Formula	Space group	Method	Im ε_inter at ħω = 0.5 eV
AlLaPt₂	R-3m	ML-r²SCAN	56
Lu₂P₂Ti₅	Cmce	ML-r²SCAN	63
TaP	P-6m2	ML-r²SCAN	15
CaGa₄LaSi₄	P4/mmm	ML-r²SCAN	64
CeTe2	Cmcm	ML-r²SCAN+rVV10	17
Ga₆Pd₅	Immm	ML-r²SCAN	100
CMn₆Zn₂	P-4m2	ML-r²SCAN	47
ordered SrSi₀.₂₅Sn₀.₇₅	Pmm2	ML-r²SCAN	9
Bi₈CoPd₃	P2/m	ML-r²SCAN+rVV10	61
BiCSiV	P-3m1	ML-r²SCAN	41
Au₂CaNi	Cmcm	ML-r²SCAN	58
CuGa₄Sc₅	Pm	ML-r²SCAN	53
BaYSc2Se4	P2/m	ML-r²SCAN	22
TaPt2B	P-3m1	ML-r²SCAN	48
LaNi8P2	Fdd2	ML-r²SCAN	84
Ca₃SiSr₄	Pmm2	ML-r²SCAN	49